At the ML-DFT (r2SCAN) level, Ti$_{5}$Mn$_{4}$Au in P4/mmm shows a logarithmic volume derivative of the magnetic moment of 5.41.
According to ML-hybrid DFT (HSE06), Li$_{24}$TaAs$_{7}$O$_{32}$ in R3m has a predicted band gap including spin-orbit coupling of 5.41 eV.
At the ML-r2SCAN+rVV10 level, GeS$_{2}$ in Pnma shows an energy separation to the next conduction band of 0.03 eV.
At the ML-r2SCAN+rVV10 shifted to the HSE06 gap level, C$_{9}$H$_{17}$NO$_{2}$ in P$\bar{1}$ shows an optical constant n at 589 nm of 1.60.
According to ML-DFT (r2SCAN), Na4Np3TaAs8 in R-3m has a charge-current spin polarization P$_{j}$ of 17 %.
According to ML-DFT (r2SCAN), Tm$_{2}$TeGa in P2$_{1}$/m has a bulk modulus of 69 GPa.
At the ML-hybrid DFT (HSE06) level, ScCoO$_{2}$ in R$\bar{3}$m shows a predicted E$_{g}$^dir of 1.78 eV.
According to ML-r2SCAN+rVV10, Ca$_{2}$AsBi$_{4}$ in I4/mmm has a reflectivity for light of wavelength 550 nm of 71.9 %.